These calculated values have been blurred a little, so none is exact.

The entry for the Ca$_{\mathrm{Al}}$-Sc$_{\mathrm{Al}}$ complex in wurtzite aluminum nitride (P6$_{3}$mc, hexagonal) records the approximate DFT (r2SCAN) energy of the lowest-lying structure found with net charge -1 and pair distance 4.37 Å, referenced to the closest pair as about -0.08 eV.
The association energy (energy cost of separating the pair) for neutral defects that approximate hybrid DFT (HSE06) assigns to the S$_{\mathrm{Si}}$-Va$_{\mathrm{Si}}$ complex in silicon-I is 2.32 eV.
In approximate hybrid DFT (HSE06), the three-dimensional migration energy associated with Ar migration by the interstitial mechanism in GaAs (F-43m, zinc-blende, charge 0) is 0.89 eV.
For Lu on Hf's site next to N on O's site in monoclinic HfO2 (P21/c), the approximate hybrid DFT (HSE06) metastable acceptor level (1−/0) below E$_{c}$ is 3.41 eV.
Within approximate r²SCAN+rVV10, the separation work for a film of chalcopyrite AgAlTe$_{2}$(101) on tetragonal CdZnTe$_{2}$(100) [zincblende (110)] comes to 0.19 J/m².
Using approximate DFT (r2SCAN), we find that the energy of the lowest-lying structure found with net charge +3 and pair distance 4.13 Å, referenced to the closest pair for the F$_{\mathrm{O}}$-Va$_{\mathrm{O}}$ complex in c-indium oxide is about 0.32 eV.
For the N$_{\mathrm{O}}$-N$_{\mathrm{O}}$ complex in o-hafnium oxide (Pca2$_{1}$, orthorhombic), approximate DFT (r2SCAN) gives the energy of the lowest-lying structure found with net charge -2 and pair distance 3.53 Å, referenced to the closest pair as about -0.16 eV.
Going by approximate HSE06 with spin–orbit coupling, the barrier height for holes going from Al$_{0.75}$Ga$_{0.25}$Sb to GaSb for Ga$_{0.25}$Al$_{0.75}$Sb/GaSb on GaSb(001) should be -0.27 eV.
For ZrSeS on PtTe2 (remark: unreliable, as it has next to no gap; this method failed a lab check: barrier for holes), the approximate r²SCAN+rVV10 with HSE06 band edges barrier height for holes going from PtTe$_{2}$ to ZrSeS is 1.5 eV.
Within approximate DFT (r2SCAN), the solute segregation energy ΔE$_{seg}$ referenced to a bulk-like site in Si for Te in place of Ge or Si at the interface of Si on Si0.75Ge0.25(001) (0.83×10¹⁴ per cm²) (remark: the alloy is an ordered stand-in) comes to -0.09 eV.
The barrier height for electrons going from In$_{0.5}$Al$_{0.5}$As to Al$_{0.4375}$Ga$_{0.5625}$As$_{0.0625}$Sb$_{0.9375}$ obtained with approximate HSE06 with spin–orbit coupling for Al$_{0.5}$In$_{0.5}$As/Al$_{0.4375}$Ga$_{0.5625}$As$_{0.0625}$Sb$_{0.9375}$ on AlAs$_{0.1875}$Sb$_{0.8125}$(001) is about 0.9 eV.
For La on Zr's site next to interstitial H in ZrSiO4 (I41/amd), the association energy (energy cost of separating the pair) for La$_{\mathrm{Zr}}^{1-}$ + H$_{\mathrm{i}}^{1+}$ ⇌ (La$_{\mathrm{Zr}}$-H$_{\mathrm{i}}$)$^{0}$ expected from approximate hybrid DFT (HSE06) is 0.5 eV.
Approximate hybrid DFT (HSE06) association energy (energy cost of separating the pair) for neutral defects for Ca on Al's site next to Hf on Al's site in wurtzite AlN (P63mc): 4.01 eV.
As for Nb migration by the vacancy mechanism in TiC (Fm-3m, rock-salt, on Ti's site, paired with a vacancy of Ti) (remark: The search reached its limit of time before it had tried every likely hop, so a lower path is likelier than usual; The C atoms round a vacancy of Ti can bond to each other in many ways, of which a search meets only some), the highest transition-state energy among solute hops with approximate DFT (r2SCAN) comes out at 6.40 eV.
Approximate hybrid DFT (HSE06) acceptor ionization energy (1−/0) for the B$_{\mathrm{Si}}$-Mg$_{\mathrm{Si}}$ complex in 4H-silicon carbide (P6$_{3}$mc, hexagonal) (remark: B_Si–Mg_Si can rearrange into a lower defect): about 1.05 eV.
